Learned estimates of DFT results for materials that may not exist.

Formula & Theory & Remark & Result \\
\hline
Si0.96875Ge0.03125/Al0.25Ga0.75As0.5Sb0.5 on Ge(001) & ML-HSE06+SOC & this method failed a lab check & valence band offset (Si0.96875Ge0.03125 relative to Al0.25Ga0.75As0.5Sb0.5) -0.51 eV \\
InxAl1−xN (x = 0.1875)/AlxGa1−xN (x = 0.125), pseudomorphic on AlN(0001) & ML-HSE06+SOC & this method failed a lab check & valence band offset (In0.1875Al0.8125N relative to Al0.125Ga0.875N) -0.22 eV \\
InxGa1−xP (x = 0.875)/InxGa1−xAs (x = 0.3125), pseudomorphic on GaAs0.375Sb0.625(001) & ML-HSE06+SOC & this method failed a lab check & valence band offset (In0.875Ga0.125P relative to In0.3125Ga0.6875As) -0.45 eV \\
AlSb/In0.75Al0.0625Ga0.1875As0.375Sb0.625, pseudomorphic on Al0.8125Ga0.1875Sb(001) & ML-HSE06+SOC & this method failed a lab check & valence band offset (AlSb relative to In0.75Al0.0625Ga0.1875As0.375Sb0.625) -0.33 eV \\
InxGa1−xP (x = 0.125)/ZnSe, pseudomorphic on GaAs(001) & ML-HSE06+SOC & this method failed a lab check & valence band offset (In0.125Ga0.875P relative to ZnSe) 0.54 eV \\
In0.3125Al0.0625Ga0.625As0.6875Sb0.3125/InxAl1−xAs (x = 0.9375), pseudomorphic on InP(001) & ML-HSE06+SOC & this method failed a lab check & valence band offset (In0.3125Al0.0625Ga0.625As0.6875Sb0.3125 relative to In0.9375Al0.0625As) 0.22 eV \\
In0.25Al0.75As0.4375P0.5625/Al0.75Ga0.25As0.75Sb0.25 on InP(001) & ML-HSE06+SOC & this method failed a lab check & valence band offset (In0.25Al0.75As0.4375P0.5625 relative to Al0.75Ga0.25As0.75Sb0.25) -0.41 eV \\
MgS/GaAs1−xPx (x = 0.0625), pseudomorphic on GaP(001) & ML-HSE06+SOC & this method failed a lab check & valence band offset (MgS relative to GaAs0.9375P0.0625) -2.47 eV \\
ZnO/AlxGa1−xN (x = 0.3125), pseudomorphic on ZnO(10−10) & ML-HSE06+SOC & this method failed a lab check & valence band offset (ZnO relative to Al0.3125Ga0.6875N) 0.18 eV \\
In0.5Ga0.5As0.9375Sb0.0625/Hg0.1875Zn0.5625Cd0.25S0.4375Se0.4375Te0.125, pseudomorphic on In0.8125Al0.1875As(110) & ML-HSE06+SOC & this method failed a lab check & valence band offset (In0.5Ga0.5As0.9375Sb0.0625 relative to Hg0.1875Zn0.5625Cd0.25S0.4375Se0.4375Te0.125) 0.69 eV \\
MgxZn1−xO (x = 0.125)/Mg0.125Cd0.125Zn0.75O, pseudomorphic on Cd0.125Zn0.875O(10−10) & ML-HSE06+SOC & this method failed a lab check & valence band offset (Mg0.125Zn0.875O relative to Mg0.125Cd0.125Zn0.75O) -0.01 eV \\
In0.5625Al0.4375As/In0.8125Al0.1875P0.75Sb0.25 on GaSb(001) & ML-HSE06+SOC & this method failed a lab check & valence band offset (In0.5625Al0.4375As relative to In0.8125Al0.1875P0.75Sb0.25) -0.11 eV \\